These calculated values have been blurred a little, so none is exact

approximate HSE06 predicts that the Ta-on-Hf substitution immediately neighbouring C occupying one O site in monoclinic HfO2 has a binding energy of the +4 complex of -0.47 eV. approximate HSE06 gives the interstitial Mo atom [+3] in Al2O3 (R-3c) (corundum, unpaired electrons: 3) (remark: 1 of the search's elastic bands or relaxations gave no result, which could hide a lower path) a hopping barrier for long-range diffusion (along [0 0 1]) of 4.32 eV.